## In$_{0.1875}$Al$_{0.1875}$Ga$_{0.625}$As$_{0.3125}$Sb$_{0.6875}$/InGaAs (In fraction 0.875) heterojunction, (001) orientation, at the in-plane lattice constant of GaSb
ML-HSE06 + spin-orbit coupling results
remark: this method failed a lab check
conduction band offset ΔE$_{c}$ (positive if lower in In$_{0.1875}$Al$_{0.1875}$Ga$_{0.625}$As$_{0.3125}$Sb$_{0.6875}$): -0.70 eV

## GeSn (Sn fraction 0.09375)/InAlAs (In fraction 0.9375) heterojunction, (001) orientation, at the in-plane lattice constant of InP
ML-HSE06 + spin-orbit coupling results
remark: this method failed a lab check
conduction band offset ΔE$_{c}$ (positive if lower in Ge$_{0.90625}$Sn$_{0.09375}$): -0.14 eV

## In0.375Ga0.625As0.8125P0.1875/GaAs0.4375Sb0.5625 on GaAs0.6875Sb0.3125(001)
ML-HSE06 + spin-orbit coupling results
remark: this method failed a lab check
conduction band offset ΔE$_{c}$ (positive if lower in In$_{0.375}$Ga$_{0.625}$As$_{0.8125}$P$_{0.1875}$): 0.40 eV

## InGaN (In fraction 0.125)/AlGaN (Al fraction 0.5) heterojunction, (0001) orientation, at the in-plane lattice constant of AlN
ML-HSE06 + spin-orbit coupling results
remark: this method failed a lab check
conduction band offset ΔE$_{c}$ (positive if lower in In$_{0.125}$Ga$_{0.875}$N): 1.03 eV

## Al0.625Ga0.375N/ZnO on GaN(10−10)
ML-HSE06 + spin-orbit coupling results
remark: this method failed a lab check
conduction band offset ΔE$_{c}$ (positive if lower in Al$_{0.625}$Ga$_{0.375}$N): -1.00 eV

## GaAs0.6875Sb0.3125/InAs0.125P0.875 on InP(001)
ML-HSE06 + spin-orbit coupling results
remark: this method failed a lab check
conduction band offset ΔE$_{c}$ (positive if lower in GaAs$_{0.6875}$Sb$_{0.3125}$): -0.05 eV

## AlGaN (Al fraction 0.1875)/In$_{0.0625}$Al$_{0.25}$Ga$_{0.6875}$N heterojunction, (0001) orientation, at the in-plane lattice constant of GaN
ML-HSE06 + spin-orbit coupling results
remark: this method failed a lab check
conduction band offset ΔE$_{c}$ (positive if lower in Al$_{0.1875}$Ga$_{0.8125}$N): -0.12 eV

## InGaAs (In fraction 0.0625)/Al$_{0.4375}$Ga$_{0.5625}$As$_{0.75}$Sb$_{0.25}$ heterojunction, (001) orientation, at the in-plane lattice constant of InP
ML-HSE06 + spin-orbit coupling results
remark: this method failed a lab check
conduction band offset ΔE$_{c}$ (positive if lower in In$_{0.0625}$Ga$_{0.9375}$As): 0.55 eV

## AlP0.6875Sb0.3125/In0.3125Ga0.6875As0.0625P0.9375 on GaAs0.875P0.125(001)
ML-HSE06 + spin-orbit coupling results
remark: this method failed a lab check
conduction band offset ΔE$_{c}$ (positive if lower in AlP$_{0.6875}$Sb$_{0.3125}$): 0.33 eV

## In0.5625Al0.4375P/In0.0625Al0.9375As on Si0.5Ge0.5(001)
ML-HSE06 + spin-orbit coupling results
remark: this method failed a lab check
conduction band offset ΔE$_{c}$ (positive if lower in In$_{0.5625}$Al$_{0.4375}$P): -0.03 eV

## In$_{0.25}$Al$_{0.75}$As$_{0.5}$P$_{0.5}$/In$_{0.25}$Ga$_{0.75}$As$_{0.0625}$P$_{0.9375}$ heterojunction, (001) orientation, at the in-plane lattice constant of GaAs
ML-HSE06 + spin-orbit coupling results
remark: this method failed a lab check
conduction band offset ΔE$_{c}$ (positive if lower in In$_{0.25}$Al$_{0.75}$As$_{0.5}$P$_{0.5}$): 0.13 eV

## Zn0.1875Cd0.8125S0.0625Se0.9375/Zn0.25Cd0.1875Mg0.5625Se on InP(001)
ML-HSE06 + spin-orbit coupling results
remark: this method failed a lab check
conduction band offset ΔE$_{c}$ (positive if lower in Zn$_{0.1875}$Cd$_{0.8125}$S$_{0.0625}$Se$_{0.9375}$): 0.76 eV

## SiGe (Ge fraction 0.75)/SiSn (Sn fraction 0.125) heterojunction, (001) orientation, at the in-plane lattice constant of Si$_{0.75}$Ge$_{0.25}$
ML-HSE06 + spin-orbit coupling results
remark: this method failed a lab check
conduction band offset ΔE$_{c}$ (positive if lower in Si$_{0.25}$Ge$_{0.75}$): -0.30 eV

## AlGaSb (Al fraction 0.5)/GaAsSb (Sb fraction 0.6875) heterojunction, (001) orientation, at the in-plane lattice constant of GaSb
ML-HSE06 + spin-orbit coupling results
remark: this method failed a lab check
conduction band offset ΔE$_{c}$ (positive if lower in Al$_{0.5}$Ga$_{0.5}$Sb): -0.73 eV

## In$_{0.25}$Al$_{0.125}$Ga$_{0.625}$As/In$_{0.75}$Ga$_{0.25}$As$_{0.6875}$P$_{0.3125}$ heterojunction, (001) orientation, at the in-plane lattice constant of GaAs
ML-HSE06 + spin-orbit coupling results
remark: this method failed a lab check
conduction band offset ΔE$_{c}$ (positive if lower in In$_{0.25}$Al$_{0.125}$Ga$_{0.625}$As): -0.28 eV

## AlGaN (Al fraction 0.1875)/ZnO heterojunction, (0001) orientation, at the in-plane lattice constant of GaN
ML-HSE06 + spin-orbit coupling results
remark: this method failed a lab check
conduction band offset ΔE$_{c}$ (positive if lower in Al$_{0.1875}$Ga$_{0.8125}$N): -0.61 eV

## ZnSe/In0.9375Al0.0625As0.75P0.25 on GaAs(001)
ML-HSE06 + spin-orbit coupling results
remark: this method failed a lab check
conduction band offset ΔE$_{c}$ (positive if lower in ZnSe): -0.56 eV

## GaAsP (P fraction 0.25)/Hg$_{0.25}$Zn$_{0.375}$Mg$_{0.375}$S heterojunction, (110) orientation, at the in-plane lattice constant of AlAs
ML-HSE06 + spin-orbit coupling results
remark: this method failed a lab check
conduction band offset ΔE$_{c}$ (positive if lower in GaAs$_{0.75}$P$_{0.25}$): -0.35 eV

## InGaAs (In fraction 0.1875)/CdMgS (Cd fraction 0.1875) heterojunction, (001) orientation, at the in-plane lattice constant of In$_{0.1875}$Ga$_{0.8125}$As
ML-HSE06 + spin-orbit coupling results
remark: this method failed a lab check
conduction band offset ΔE$_{c}$ (positive if lower in In$_{0.1875}$Ga$_{0.8125}$As): 0.59 eV

## AlAs0.25P0.3125Sb0.4375/In0.625Al0.375As on InAs(110)
ML-HSE06 + spin-orbit coupling results
remark: this method failed a lab check
conduction band offset ΔE$_{c}$ (positive if lower in AlAs$_{0.25}$P$_{0.3125}$Sb$_{0.4375}$): -0.55 eV

## InAlP (In fraction 0.1875)/AlAs heterojunction, (001) orientation, at the in-plane lattice constant of GaAs
ML-HSE06 + spin-orbit coupling results
remark: this method failed a lab check
conduction band offset ΔE$_{c}$ (positive if lower in In$_{0.1875}$Al$_{0.8125}$P): 0.26 eV

## In$_{0.125}$Al$_{0.5625}$Ga$_{0.3125}$N/CdZnO (Cd fraction 0.0625) heterojunction, (0001) orientation, at the in-plane lattice constant of GaN
ML-HSE06 + spin-orbit coupling results
remark: this method failed a lab check
conduction band offset ΔE$_{c}$ (positive if lower in In$_{0.125}$Al$_{0.5625}$Ga$_{0.3125}$N): -0.80 eV

## AlPSb (Sb fraction 0.0625)/MgSSe (Se fraction 0.1875) heterojunction, (001) orientation, at the in-plane lattice constant of GaAs$_{0.125}$P$_{0.875}$
ML-HSE06 + spin-orbit coupling results
remark: this method failed a lab check
conduction band offset ΔE$_{c}$ (positive if lower in AlP$_{0.9375}$Sb$_{0.0625}$): 0.48 eV

## In$_{0.1875}$Al$_{0.125}$Ga$_{0.6875}$As$_{0.8125}$P$_{0.1875}$/HgMgS (Hg fraction 0.125) heterojunction, (001) orientation, at the in-plane lattice constant of InP
ML-HSE06 + spin-orbit coupling results
remark: this method failed a lab check
conduction band offset ΔE$_{c}$ (positive if lower in In$_{0.1875}$Al$_{0.125}$Ga$_{0.6875}$As$_{0.8125}$P$_{0.1875}$): 0.31 eV